Machine-learning estimates, not calculations

ML-r²SCAN+rVV10 gives cubic SnTe(100) on a trigonal CaMg2Bi2(10-11) substrate a W_sep of 0.56 J/m^2.
ML-r²SCAN+rVV10 gives cubic Cu3Au(100) on a FeB-type ZrGe(110) substrate a W_sep of 2.86 J/m^2.